Surrogate-model predictions for possibly hypothetical materials (not simulated directly)

VCrCuSi (space group F4̄3m) / ML-r²SCAN / ε_2 at 1.25 eV excluding the intraband (Drude) term: 27.6
La₂CuSe₄ (space group P2₁/m) / ML-r²SCAN / ε_2 at 1.25 eV excluding the intraband (Drude) term: 1.01